{"compound": "MoSi2N4 monolayer supported on IrTe2", "method": "ML-r2SCAN+rVV10", "Wad (unrelaxed) [J m-2]": 0.29}
{"compound": "PbI2 monolayer supported on Pb(111)", "method": "ML-r2SCAN+rVV10", "Wad (unrelaxed) [J m-2]": 0.25}
{"compound": "GaTe monolayer supported on Sn(101)", "method": "ML-r2SCAN+rVV10", "Wad (unrelaxed) [J m-2]": 0.30}
{"compound": "BiOI monolayer supported on PdTe2", "method": "ML-r2SCAN+rVV10", "Wad (unrelaxed) [J m-2]": 0.23}
{"compound": "GaS monolayer supported on Re(0001)", "method": "ML-r2SCAN+rVV10", "Wad (unrelaxed) [J m-2]": 1.08}
{"compound": "MoSSe monolayer (S side down) supported on Au(111)", "method": "ML-r2SCAN+rVV10", "Wad (unrelaxed) [J m-2]": 0.64}
{"compound": "monolayer α-In2Se3 (octahedral In down) on Os(0001)", "method": "ML-r2SCAN+rVV10", "Wad (unrelaxed) [J m-2]": 2.54}
{"compound": "ZrS2 monolayer supported on Hf(0001)", "method": "ML-r2SCAN+rVV10", "Wad (unrelaxed) [J m-2]": 3.24}
{"compound": "PtSe2 monolayer supported on MoSi2(110)", "method": "ML-r2SCAN+rVV10", "Wad (unrelaxed) [J m-2]": 1.13}
{"compound": "monolayer Sb2Te3 on Pd(110)", "method": "ML-r2SCAN+rVV10", "Wad (unrelaxed) [J m-2]": 2.59}
{"compound": "monolayer InSe on Ga(010)", "method": "ML-r2SCAN+rVV10", "Wad (unrelaxed) [J m-2]": 0.41}
{"compound": "InSe monolayer supported on Ti3C2Cl2", "method": "ML-r2SCAN+rVV10", "Wad (unrelaxed) [J m-2]": 0.22}